Surrogate-model predictions

{"compound": "diamond-structured C(110) covered by CuAu(101)", "method": "ML-predicted r2SCAN+rVV10", "remark": "this method failed its lab check", "W_sep [J/m²]": 2.49}
{"compound": "cubic NdB₆(111) with an orthorhombic CaAg(001) overlayer", "method": "ML-predicted r2SCAN+rVV10", "W_sep [J/m²]": 1.37}
{"compound": "tetragonal PdHg(101) with a rhombohedral Ni₃C(112̄3) overlayer", "method": "ML-predicted r2SCAN+rVV10", "W_sep [J/m²]": 2.84}
{"compound": "delafossite CuCrO₂(112̄0) with an orthorhombic Ca₃VN₃(010) overlayer", "method": "ML-predicted r2SCAN+rVV10", "W_sep [J/m²]": 1.89}
{"compound": "Pm-3m Sc3InN(100) on I4/mcm Hf2Si(001)", "method": "ML-predicted r2SCAN+rVV10", "W_sep [J/m²]": 3.23}
{"compound": "rhombohedral ZnPtF₆(011̄2) with a trigonal Ta₂C(0001) overlayer", "method": "ML-predicted r2SCAN+rVV10", "remark": "this method failed a lab check: work of separation", "W_sep [J/m²]": 4.46}
{"compound": "cubic Nb₃Sn(100) with a CsCl-type TmTl(100) overlayer", "method": "ML-predicted r2SCAN+rVV10", "W_sep [J/m²]": 3.08}
{"compound": "Im-3m Cs(110) on C2/c GdNbO4(010)", "method": "ML-predicted r2SCAN+rVV10", "remark": "this method failed a lab check: work of separation", "W_sep [J/m²]": 0.79}
{"compound": "cubic ScPt(110) with a tetragonal W₅Si₃(100) overlayer", "method": "ML-predicted r2SCAN+rVV10", "W_sep [J/m²]": 2.39}
{"compound": "P4/mmm TiAlN2(001) [rock salt (100)] on P63/mmc Ti2InN(10-10)", "method": "ML-predicted r2SCAN+rVV10", "W_sep [J/m²]": 2.02}
{"compound": "hexagonal Tb(0001) with a tetragonal Cr₅B₃(112) overlayer", "method": "ML-predicted r2SCAN+rVV10", "W_sep [J/m²]": 4.09}
{"compound": "Fm-3m LaTe(100) on P63/mmc Mg(0001)", "method": "ML-predicted r2SCAN+rVV10", "W_sep [J/m²]": 0.81}
{"compound": "rock-salt ThP(100) with a tetragonal W₂B(211) overlayer", "method": "ML-predicted r2SCAN+rVV10", "W_sep [J/m²]": 3.04}
{"compound": "Pm-3m CoAl(110) on P2/c YTaO4(001)", "method": "ML-predicted r2SCAN+rVV10", "remark": "this method failed a lab check: work of separation", "W_sep [J/m²]": 1.02}
{"compound": "Pm-3m ScPt3(111) on Fm-3m NiSi2(110)", "method": "ML-predicted r2SCAN+rVV10", "W_sep [J/m²]": 3.45}
{"compound": "Pm-3m BaNbO3(111) on Pm-3m FeCo(110)", "method": "ML-predicted r2SCAN+rVV10", "W_sep [J/m²]": 3.24}
{"compound": "orthorhombic Ru₅Si₃(110) with a CrB-type NiB(110) overlayer", "method": "ML-predicted r2SCAN+rVV10", "W_sep [J/m²]": 4.3}
{"compound": "F-43m InSb(100) on Fddd Sc2Se3(001)", "method": "ML-predicted r2SCAN+rVV10", "W_sep [J/m²]": 0.56}
{"compound": "Pm-3m SmRh(110) on I4/mmm NbGa3(101)", "method": "ML-predicted r2SCAN+rVV10", "W_sep [J/m²]": 2.94}
{"compound": "antiperovskite Sr₃BiN(100) with a body-centered tetragonal In(001) overlayer", "method": "ML-predicted r2SCAN+rVV10", "remark": "this method failed a lab check: work of separation", "W_sep [J/m²]": 1.13}
{"compound": "monoclinic As₂Se₃(010) with a tetragonal Cu₂CdSiTe₄(110) overlayer", "method": "ML-predicted r2SCAN+rVV10", "W_sep [J/m²]": 0.32}
{"compound": "Cmcm HfGe2(010) on R-3c Al2O3(11-23)", "method": "ML-predicted r2SCAN+rVV10", "remark": "this method failed a lab check: work of separation", "W_sep [J/m²]": 1.64}
{"compound": "hexagonal CdSe(101̄0) with a tetragonal CoPt(101) overlayer", "method": "ML-predicted r2SCAN+rVV10", "remark": "this method failed a lab check: work of separation", "W_sep [J/m²]": 1.24}
{"compound": "B20 PdGa(110) with a cubic Mo₃Si(110) overlayer", "method": "ML-predicted r2SCAN+rVV10", "W_sep [J/m²]": 4.64}
{"compound": "Cu3Au-type PaIr₃(110) with a cubic ScPd₃(111) overlayer", "method": "ML-predicted r2SCAN+rVV10", "W_sep [J/m²]": 3.87}
{"compound": "Fd-3m ZrMo2(111) on C2/c SrAl4O7(100)", "method": "ML-predicted r2SCAN+rVV10", "remark": "this method failed a lab check: work of separation", "W_sep [J/m²]": 1.88}
{"compound": "orthorhombic PdGe(111) with a trigonal Ta₂C(0001) overlayer", "method": "ML-predicted r2SCAN+rVV10", "W_sep [J/m²]": 4.09}
{"compound": "SiO₂(001) (P4₁2₁2) with a trigonal ZrTe₂(0001) overlayer", "method": "ML-predicted r2SCAN+rVV10", "remark": "this method failed a lab check: work of separation", "W_sep [J/m²]": 0.39}
{"compound": "cubic TiPtSn(110) with a hexagonal Co(101̄0) overlayer", "method": "ML-predicted r2SCAN+rVV10", "remark": "this method failed a lab check: work of separation", "W_sep [J/m²]": 3.39}
{"compound": "trigonal MgBe₂N₂(0001) with an aragonite-type LaBO₃(011) overlayer", "method": "ML-predicted r2SCAN+rVV10", "W_sep [J/m²]": 0.71}
{"compound": "TiN(001) on IrO2(100) (rutile structure)", "method": "ML-predicted r2SCAN+rVV10", "remark": "this method has passed no lab check, and failed one on pairs that react", "W_sep [J/m²]": 2.75}
{"compound": "fcc Al(111) with a tetragonal MnAl(001) overlayer", "method": "ML-predicted r2SCAN+rVV10", "W_sep [J/m²]": 3.35}